Neural-network predictions for materials that may not exist

- Sc3Ti2Al2SiGe (Pm), (001) surface: ML-r2SCAN vacuum work function 3.46 eV